# ML estimates for real and hypothetical materials (not calculations)

[ML-r²SCAN] Mn3Co6Ge2P(0001) slab (P-3m1): work function = 4.70 eV
[ML-r²SCAN] B16Ru10Pt(1 0 0) slab (Ccc2): work function = 4.95 eV
[ML-r²SCAN+rVV10] Sc2ReAu(2 1 0) slab (Fm-3m): work function = 3.68 eV
[ML-r²SCAN] Sr8V6O19(0 1 0) slab (Amm2): work function = 2.47 eV